Output of a DFT surrogate for possibly hypothetical materials

Calculations on a neutral C vacancy in UWC2 (space group R-3m) (C-rich) with ML-r2SCAN yield a formation energy of 1.19 eV.
With ML-r2SCAN, we obtain for ZrSr2Se4(1 1 -1) surface (space group #12) an ionization potential of 5.05 eV.
Calculations on Al6Ga4O15 (space group #146) (at 300 K) with ML-r2SCAN yield a κ_L (isotopically pure) of 12.2 W m-1 K-1.
Calculations on O_{H} in Ca2SbH (space group #14) with ML-HSE06 (remark: further charges may be stable) yield a (0/1−) level relative to the valence band maximum of 0.98 eV.
Calculations on NaLa2TaO6 (space group P21/c) with ML-r²SCAN+rVV10 yield a valence-band hole effective mass of 5.3 m_0.
Calculations on In_{Mg} in Li2Mg2S3O12 (space group #60) with ML-HSE06 (remark: further charges may be stable) yield a (1+/0) level relative to the valence band maximum of 4.97 eV.
Calculations on the β-AlGaO3–β-Al1.5Ga0.5O3 heterointerface, pseudomorphic on β-Al0.5Ga1.5O3(−201) with an ML model of a dielectric-dependent hybrid with spin–orbit coupling (remark: this method failed a lab check) yield an electron barrier from β-AlGaO3 into β-Al1.5Ga0.5O3 of 0.38 eV.
Calculations on amorphous As95Sr5 oxide with an ML model of a learned potential yield a mass density (ρ) of 3.61 g/cm³.
With ML-r2SCAN, we obtain for H dissolved in Ti at 500 K a Gibbs energy of GB segregation of 0.01 eV.
Calculations on Fd-3m Bi2Ru2O7(111) on I4/mmm Ba2PbO4(001) with ML-r²SCAN+rVV10 (remark: this method failed a lab check) yield a work of interfacial separation of 1.25 J/m².
Calculations on a Zr2Y2O7/InGaAs2 gate stack with ML-r²SCAN with hybrid band edges, after melting in r²SCAN (remark: this method failed a lab check) yield an electron barrier from InGaAs2 into Zr2Y2O7 of 2.58 eV.
Calculations on Y_{Al} in Al2La4O9 (space group #14) (in the growth that favours it most) with ML-r²SCAN with HSE06 band edges (remark: further charges may be stable) yield a defect formation energy with E_F halfway between the VBM and CBM of 1.41 eV.
Calculations on ErCu3S3 (space group R-3) with ML-r²SCAN+rVV10 yield a bulk modulus B_0 of 90 GPa.
Calculations on an orthorhombic Sr2Ta2O7(010)/rock-salt LiF(100) heterostructure with ML-r²SCAN+rVV10 with HSE06 band edges yield a hole barrier from Sr2Ta2O7 into LiF of 2.05 eV.
Calculations on the Y2Au/ZnO(0001) metal-semiconductor junction with ML-r²SCAN with HSE06 band edges (remark: this method failed a lab check) yield a Φ_Bn of -0.20 eV.
Calculations on the (110) surface of Hf4SiN2 (space group P2/m) with ML-PBEsol yield a surface formation energy of 1.98 J/m².
With ML-r²SCAN+rVV10 with HSE06 band edges, we obtain for a half-Heusler HoAuSn(100)/cubic Ge(110) heterostructure (remark: 4f levels left out) a hole barrier from HoAuSn into Ge of 0.09 eV.
With ML-r2SCAN, we obtain for CrRe on top of ZrO2 (remark: a learned potential made the glass) an unrelaxed interfacial separation energy per unit area of 3.20 J/m².
Calculations on hafnium silicon oxynitride glass (Hf0.91Si0.09O1.128N0.581) with ML-r²SCAN+rVV10 (remark: a learned potential made the glass) yield a mass density (ρ) of 9.39 g/cm³.
Calculations on F_{O} in WSrBa2O6 (space group #148) with ML-HSE06 (remark: further charges may be stable) yield a (1+/0) level relative to the valence band maximum of 3.85 eV.
Calculations on Mg_{Pb} in PbNaB5O9 (space group #14) (in the growth that favours it most) with ML-r²SCAN with HSE06 band edges (remark: further charges may be stable) yield a defect formation energy with E_F halfway between the VBM and CBM of 1.10 eV.
With ML-r2SCAN, we obtain for a neutral Se vacancy in Sn2WSe2 (space group P63/mmc) (Se-rich) a formation energy of 2.82 eV.
With ML-r²SCAN+rVV10, we obtain for K3TaTe4 (space group Pnma) an elastic shear modulus of 6.7 GPa.
Calculations on the Ru(0001)–single-layer PtSe2 interface with ML-r²SCAN+rVV10 with HSE06 band edges (remark: this method failed a lab check) yield a Φ_Bn of 1.13 eV.